Estimates, from a fitted model

For each compound: ML-estimated band gap [electron volts]; ML-estimated average atomic volume [Å³]
Hg2 Se3 Zn1 0.55 26.3
MgAg2SnS0.03Se3.97 1.54 26.7
Ge0.73Sn0.27S 1.42 21.8
Te3 Tm2 1.09 32.7
P4/nmm TaSeClO3 3.20 17.58
Cs2Ba4CrBr13 3.11 35.9
IrGe0.23Se1.77 0.76 19.06
C26H16S1.4Te0.6 1.96 11.03